Compound	Space group	Case	Functional	Remark	Result
YAl3(BO3)4	R32	Cr on Y's site	ML-hybrid DFT (HSE06)	further charges may be stable	charge-state transition level (0/−) referenced to the VBM 3.91 eV
AlxGa1−xAs (x = 0.3125)/InxAl1−xP (x = 0.25) heterojunction, strained to AlAs0.0625P0.9375 (001)	-	-	ML-HSE06 + spin-orbit coupling	this method failed a lab check	band offset VBM(first layer) − VBM(second layer) 0.85 eV
Au7Ge	P21	(10-2) surface	ML-DFT (r2SCAN)	-	surface energy γ 0.74 J/m²
KNbO3/Ba0.5Sr0.5TiO3 on PrScO3(001)	-	-	an ML model of a dielectric-dependent hybrid + spin-orbit coupling	this method failed a lab check	band offset VBM(first layer) − VBM(second layer) -0.12 eV
Mo(110) on IrO2(100) (rutile structure)	-	-	ML-r2SCAN+rVV10	this method failed a lab check	interfacial cleavage energy 4.77 J/m²
amorphous Si82P10B4Cu4 oxide	-	-	ML-r2SCAN+rVV10	a learned potential made the glass	energy of formation from the elements -2.84 eV per atom
GaP0.25Sb0.75/In0.3125Al0.6875P on GaSb(001)	-	-	ML-HSE06 + spin-orbit coupling	this method failed a lab check	band offset CBM(second layer) − CBM(first layer) -0.04 eV
TiNbSe4 (2L)	-	-	ML-r2SCAN+rVV10	this method failed a lab check	reversible work of separation per unit interface area 0.356 J/m²